These calculated values have been blurred a little, so none is exact

Lu on Hf's site next to S on O's site in monoclinic HfO2 (P21/c) was studied in approximate DFT-HSE06 (remark: the host may rearrange around Lu_Hf–S_O(+5); Lu_Hf–S_O(+5) may not be converged; a level of Lu_Hf–S_O may be missing), where its charge-state transition level (5+/3+) referenced to the VBM equals 1.03 eV. A Zr vacancy next to an interstitial H atom (V_Zr–H_i) in ordered Hf0.5Zr0.5O2 (Pc, No. 7) (chemically ordered alloy) was studied in approximate DFT-HSE06 (remark: the host may rearrange around v_Zr–H_i(+1); the host may rearrange around v_Zr–H_i(0)), where its charge-state transition level (+/0) referenced to the VBM equals 0.6 eV. N on the O site next to an interstitial H atom (N_O–H_i) in rhombohedral LaAlO3 was studied in approximate DFT-HSE06, where its charge-state transition level (5+/4+) referenced to the VBM equals 0.39 eV. Within approximate DFT-HSE06, Al on Si's site next to N on O's site in HfSiO4 (I41/amd) (remark: the host may rearrange around Al_Si–N_O(+2)) is found to have a charge-state transition level (2+/-) referenced to the VBM of 2.25 eV. Within approximate DFT-HSE06, B on the Si site next to vanadium on the Si site in 4H-SiC is found to have a charge-state transition level (0/-) referenced to the VBM of 1.95 eV. Ca on Al's site next to Sc on Al's site in wurtzite AlN (P63mc) was studied in approximate DFT-HSE06, where its charge-state transition level (+/0) referenced to the VBM equals 0.23 eV. Mg on the B site (MgB) in h-BN (P6_3/mmc, No. 194) was studied in approximate DFT-HSE06, where its charge-state transition level (0/-) referenced to the VBM equals 2.05 eV. Within approximate DFT-HSE06, Ca on the Ga site next to Li on the Ga site (CaGa–LiGa) in β-Ga2O3 (remark: the host may rearrange around Ca_Ga–Li_Ga(+1)) is found to have a charge-state transition level (+/0) referenced to the VBM of 0.8 eV. N on O's site next to a vacancy of Y in cubic Y2O3 (Ia-3) was studied in approximate DFT-HSE06, where its charge-state transition level (4+/2+) referenced to the VBM equals 0.82 eV. Within approximate DFT-HSE06, Hf on Si's site next to interstitial Li in alpha-quartz SiO2 (P3221) (remark: the host may rearrange around Hf_Si–Li_i(-1)) is found to have a charge-state transition level (+/-) referenced to the VBM of 6.08 eV. The Al–vacancy pair (AlSi–VSi) in Si was studied in approximate DFT-HSE06, where its charge-state transition level (+/0) referenced to the VBM equals -0.17 eV. N on the O site next to an O vacancy (NO–VO) in bixbyite In2O3 was studied in approximate DFT-HSE06 (remark: the host may rearrange around N_O–v_O(+6); N_O–v_O(+6) may not be converged; the host may rearrange around N_O–v_O(+4)), where its charge-state transition level (6+/4+) referenced to the VBM equals 0.84 eV.